Approximate values: calculated results with some random noise added.

The table lists the approximate r²SCAN lowest energy found relative to the nearest pair (charge 0, 4.77 Å apart) for the lanthanum-fluorine pair (La_Hf–F_O) in m-hafnia as about 0.14 eV.
Within approximate HSE06, the binding energy (positive if they attract) (between neutral defects) for the gallium-scandium pair (Gaᵢ–Sc_Ga) in wurtzite gallium(III) nitride (P6₃mc, no. 186) (remark: the host may rearrange around Sc_Ga–Ga_i(0)) comes to about 0.61 eV.
Result for the vacancy-sulfur pair (V_N–S_N) in cubic boron nitride (remark: S_N–v_N can rearrange into a lower defect; at or just beyond a band edge in HSE06), approximate r²SCAN level, transition level above valence band (+3/+2): about -0.5 eV.
System: F on O's site next to a vacancy of O in tetragonal SrTiO3 (I4/mcm) (remark: sensitive to the host's soft mode; the perfect host can distort, which the reference lacks); functional: approximate HSE06; binding energy (positive if they attract) (between neutral defects): about -0.60 eV.
